Estimated by a model fitted to DFT

crystal  space group  system  theory  remark  result
α-Al2O3  -  La substitutional on Al next to a P substitutional on O  ML-estimated HSE06  shallow levels aren't counted  transition level above valence band (+3/+1) 2.32 eV
4H-SiC  P63mc  Y on C's site next to interstitial H  ML-predicted HSE06  shallow levels aren't counted  transition level above valence band (+1/0) 1.35 eV